Values estimated by a neural network (not first-principles results):

Calculations on the SiGe (100)/VPt interface with ML-r2SCAN with HSE06 band edges (remark: this method failed a lab check) yield an electron barrier of 0.8 eV.

Calculations on ZrNi2Si2 on AlGaSb2(001) with ML-r2SCAN with HSE06 band edges (remark: this method failed a lab check) yield an electron barrier of 0.6 eV.

With ML-r2SCAN with HSE06 band edges, we obtain for the ZnS (001)/VB2 interface (remark: this method failed a lab check) an electron barrier of 1.2 eV.

Calculations on the 6H-SiC (0001)/V3Ir interface with ML-r2SCAN with HSE06 band edges (remark: this method failed a lab check) yield an electron barrier of 0.9 eV.

With ML-r2SCAN with HSE06 band edges, we obtain for ZrNi2Ga on BAs(110) (remark: this method failed a lab check) an electron barrier of 1.6 eV.

Calculations on Pt5Ga3 on AlN(0001) with ML-r2SCAN with HSE06 band edges (remark: this method failed a lab check) yield an electron barrier of 3.1 eV.

Calculations on the Si (100)/TiCu2Al interface, with interfacial Cl with ML-r2SCAN with HSE06 band edges (remark: this method failed a lab check) yield an electron barrier of 0.3 eV.

Calculations on RhTe on AlGaSb2(110) with ML-r2SCAN with HSE06 band edges (remark: this method failed a lab check) yield an electron barrier of 0.5 eV.

With ML-r2SCAN with HSE06 band edges, we obtain for the β-Ga2O3 (100)/TaB interface (remark: this method failed a lab check) an electron barrier of 0.3 eV.

Calculations on the Ga2AsP (001)/NbN interface with ML-r2SCAN with HSE06 band edges (remark: this method failed a lab check) yield an electron barrier of 1.2 eV.

With ML-r2SCAN with HSE06 band edges, we obtain for Ti2Pd3 on 3C-SiC(110) (remark: this method failed a lab check) an electron barrier of 0.5 eV.

Calculations on Mo3Ga on ZnS(001) with ML-r2SCAN with HSE06 band edges (remark: this method failed a lab check) yield an electron barrier of 1.3 eV.

Calculations on the AlGaSb2 (001)/ScCu interface with ML-r2SCAN with HSE06 band edges (remark: this method failed a lab check) yield an electron barrier of 0.2 eV.

Calculations on La3In on AlGaN2(000-1) with ML-r2SCAN with HSE06 band edges (remark: this method failed a lab check) yield an electron barrier of 2.0 eV.

Calculations on the InAlP2 (001)/Hf2Pd interface with ML-r2SCAN with HSE06 band edges (remark: this method failed a lab check) yield an electron barrier of 1.0 eV.

With ML-r2SCAN with HSE06 band edges, we obtain for the ZnO (000-1)/Zr2Si interface (remark: this method failed a lab check) an electron barrier of 0.1 eV.

With ML-r2SCAN with HSE06 band edges, we obtain for the 6H-SiC (000-1)/Zr5Te4 interface (remark: this method failed a lab check) an electron barrier of 1.1 eV.

With ML-r2SCAN with HSE06 band edges, we obtain for the CdSe (0001)/NbB interface (remark: this method failed a lab check) an electron barrier of -0.4 eV.

Calculations on the InAlAs2 (110)/HfNi2Ga interface with ML-r2SCAN with HSE06 band edges (remark: this method failed a lab check) yield an electron barrier of 0.4 eV.

With ML-r2SCAN with HSE06 band edges, we obtain for AuSb2 on 3C-SiC(001) (remark: this method failed a lab check) an electron barrier of 0.4 eV.

Calculations on the O-terminated diamond (111)/Al interface with ML-r2SCAN with HSE06 band edges (remark: this method failed a lab check) yield an electron barrier of 3.1 eV.

Calculations on the Si (111)/HfRu interface with ML-r2SCAN with HSE06 band edges (remark: this method failed a lab check) yield an electron barrier of 0.4 eV.

With ML-r2SCAN with HSE06 band edges, we obtain for the GaN (0001)/Pd2Si interface (remark: this method failed a lab check) an electron barrier of 1.2 eV.

Calculations on the c-BN (001)/TiSb2 interface with ML-r2SCAN with HSE06 band edges (remark: this method failed a lab check) yield an electron barrier of 2.9 eV.

Calculations on the Si (100)/CuAl2 interface, with interfacial Er with ML-r2SCAN with HSE06 band edges (remark: this method failed a lab check; 4f levels left out) yield an electron barrier of 0.3 eV.

With ML-r2SCAN with HSE06 band edges, we obtain for Pd2B on InGaAs2(001) (remark: this method failed a lab check) an electron barrier of 0.0 eV.

Calculations on the Ge (111)/NiP3 interface with ML-r2SCAN with HSE06 band edges (remark: this method failed a lab check) yield an electron barrier of 0.5 eV.

With ML-r2SCAN with HSE06 band edges, we obtain for the BP (110)/Lu3Si5 interface (remark: this method failed a lab check) an electron barrier of 1.4 eV.

Calculations on LuSi on CdZnTe2(001) with ML-r2SCAN with HSE06 band edges (remark: this method failed a lab check) yield an electron barrier of 0.5 eV.

Calculations on YGa6 on 6H-SiC(000-1) with ML-r2SCAN with HSE06 band edges (remark: this method failed a lab check) yield an electron barrier of 2.2 eV.

Calculations on Pd3Sn on Ga2AsSb(001) with ML-r2SCAN with HSE06 band edges (remark: this method failed a lab check) yield an electron barrier of 0.2 eV.

With ML-r2SCAN with HSE06 band edges, we obtain for BaSi on AlGaSb2(001) (remark: this method failed a lab check) an electron barrier of 0.3 eV.